{"compound": "amorphous Ge10Si42Te15S33", "method": "ML-HSE06", "remark": "a learned potential made the glass", "predicted E_g excluding tail states [eV]": 2.1}
{"compound": "W2Sb2O11", "space_group": "R-3m, no. 166", "method": "ML-r2SCAN+rVV10", "ΔH_f [eV atom⁻¹]": -1.9}
{"compound": "Ag3Cd12Na3P20", "space_group": "P-1, no. 2", "method": "ML-r2SCAN", "modulus of rigidity [GPa]": 27}
{"compound": "N2Y3Mo4", "space_group": "P21/c, no. 14", "method": "ML-r2SCAN", "plasma frequency [eV]": 2.3}